Estimated by a model fitted to DFT

Nb(110) on Nb2C(0001) (anti-CdI2 structure) / ML-predicted r2SCAN+rVV10 (remark: this method has passed no lab check, and failed one on pairs that react) / work of interfacial separation per unit area: 5.07 J/m2
BaSi2O5(100) with a Ti(10-10) overlayer / ML-predicted r2SCAN+rVV10 (remark: this method failed a lab check: work of separation) / interface separation energy: 1.15 J/m2
NbP(001) with an Au(111) overlayer / ML-predicted r2SCAN+rVV10 / interface separation energy: 3.53 J/m2
hexagonal MoTe2(0001) with a CsAgO(110) overlayer / ML-predicted r2SCAN+rVV10 / interface separation energy: 0.33 J/m2